Estimates, from a fitted model

# ML-estimated band gap [electron volts]
SmCa7BrO18 | 2.96
Na2Si2Cd3S8 | 3.21
Nd3NaGeS7 | 2.73
cubic cesium lithium molybdenum chloride Cs2LiMoCl6 [Fm-3m] | 3.40
Zn0.2Ni0.8CoP2O7 | 3.93
tetragonal magnesium silver tin sulfide MgAg2SnS4 [I-4] | 2.18
Li2Cd0.98Hg0.02SnS4 | 2.89
CoC2O2N2 | 3.86
cesium vanadium silver oxide CsV4Ag11O16 | 2.09
Mg1.02Sn0.57Ag1.236Cu0.824Si0.41S4 | 2.22
FeN2C2O2 | 3.38
EuNaS3As | 1.85
hexagonal Si0.5Ge0.5O2 [P63/mmc] | 6.55
silver tetraiodocadmate | 3.06
Tl4CuI6 | 2.22
NdY3GaP9O30 | 7.31
F0.03H1.97 | 13.73
orthorhombic lanthanum cerium iron oxide La0.686Ce0.294FeO3 [Pnma] | 1.99
Cr0.28Fe0.72NbO4 [P42/mnm] | 1.91
trigonal Ga6Te10Ge [P3121] | 1.03
Cr1.96S2.25Se0.75 | 0.92
Co2S3O8 | 4.04
CeCuHgS6Zn3 | 1.84
As14CuLi | 0.92
CsMgPS4 | 3.69
orthorhombic BrNO2 [Pna21] | 3.11
Li2GePbO4 | 3.96
CuCCl0.2S0.8NBr0.04 [R3m] | 3.88
strontium cobalt cadmium oxide SrCo1.9Cd0.1O2 | 1.04
CoCs2Si3Se8 | 2.11
Si0.81Al0.19H0.016O1.972 | 8.15
In0.7Ga0.3Sb2Se4Br | 1.39